Estimates, from a fitted model

# ML-estimated formation enthalpy per atom [eV/at.]; ML-estimated Debye temperature [kelvin]; ML-estimated thermal conductivity [W m⁻¹ K⁻¹]
La1 S4 V1 -1.50 260 1.43
H2 Mo2 S7 -0.36 210 2.80
Fe3B3P5 -0.46 720 17.6
AgMn1.97B0.03Sc4 -0.18 310 3.96
H3 Pr1 -0.60 390 4.58
B4 Mo3 -0.51 780 60
Hg3 Sb1 0.00 90 11.2
Ca3Ge4 -0.57 320 9.0
Cs2 Hg1 Te2 -0.89 100 0.488
B2 La1 -0.55 530 30.1
Co3 Ge9 Sm2 -0.43 340 14.6
As9 Ni3 Y1 (R32) -0.42 350 7.9
Er1 I1 Te1 -1.55 150 1.55
Cl2 Ge3 S9 Sn4 -0.56 210 0.91
Co3 Dy2 Mn1 -0.23 260 6.9
Ce₀.₉₁Nd₀.₀₉O₁.₉₃₅ -3.80 450 8.3